These calculated values have been blurred a little, so none is exact

Task: estimate the approximate HSE06 result for an oxygen–hafnium divacancy in hafnium oxide (space group Pca2_1) (remark: the host may rearrange around v_Hf–v_O(0); v_Hf(0) can rearrange into a lower defect; the host may rearrange around v_Hf(0); v_Hf can rearrange into a lower defect).
Answer: pair binding energy (energy cost of separating the pair) for neutral defects 6.26 eV

Q: What does approximate HSE06 give for C on As's site next to Cu on Ga's site in zinc-blende GaAs (space group F-43m)?
A: The pair binding energy (energy cost of separating the pair) for n-type limit, E_F = E_c is -1.23 eV.

Task: estimate the approximate HSE06 result for the complex formed by Al at the Sc position and Al at the Sc position in cubic scandium oxide (space group Ia-3).
Answer: pair binding energy (energy cost of separating the pair) for Al(Sc)[0] + Al(Sc)[+] ⇌ (Al(Sc)–Al(Sc))[+] 0.34 eV

Q: What does approximate r²SCAN give for La(i) diffusion in θ-alumina (space group C2/m) (charge state +3)?
A: The migration barrier E_m in the [0 1 0] direction is 1.56 eV.

Task: estimate the approximate HSE06 result for Be on Ga's site next to Li on Ga's site in beta-Ga2O3 (space group C2/m).
Answer: (0/−) acceptor level below the conduction band 3.01 eV

Q: What does approximate HSE06 give for the complex formed by Zn at the Ga position and F at the N position in alpha-gallium nitride?
A: The (+/−) transition level below the conduction band is 0.43 eV.

Task: estimate the approximate HSE06 result for the complex formed by a vacant Si site and Ga at the Si position in 4H-silicon carbide (space group P6_3mc) (remark: Ga_Si–v_Si can rearrange into a lower defect).
Answer: (2−/3−) triple acceptor level above the valence band 2.58 eV

Q: What does approximate HSE06 give for the complex formed by Ta at the Mo position and P at the S position in molybdenite (molybdenum disulfide) (space group P6_3/mmc)?
A: The (−/2−) double acceptor level below the conduction band is 1.11 eV.